Predictions of a model fitted to DFT:

Cu7Si9OsPd12Pt3 in P-31m was studied in ML-r²SCAN, where its imaginary part of the interband dielectric function at 1.25 eV equals 27.7.

Within ML-r²SCAN, ZrNiAs in Cm, no. 8 is found to have an imaginary part of the interband dielectric function at 1.25 eV of 22.6.

Within ML-r²SCAN, YRuGa$_{5}$ in P4/mmm, no. 123 is found to have an imaginary part of the interband dielectric function at 1.25 eV of 24.8.

Within ML-r²SCAN, SrMg$_{2}$Si$_{2}$ in I4/mmm, no. 139 is found to have an imaginary part of the interband dielectric function at 1.25 eV of 7.0.